Surrogate-model predictions for real and hypothetical materials (not simulated directly).

compound & space group & theory & CBM effective mass [mₑ] \\
\hline
MgCdAl2GeTe3 & Pc & ML-r²SCAN, without spin-orbit coupling, over all directions & 0.27 \\
EuGe(PO4)2 & C2/m, no. 12 & ML-r2SCAN & 0.6 \\
Al3H3P3O2 & P2_1/c, no. 14 & ML-r²SCAN+rVV10 & 0.7 \\
C15H18O3S & P2_1, no. 4 & ML-r²SCAN+rVV10 & 7 \\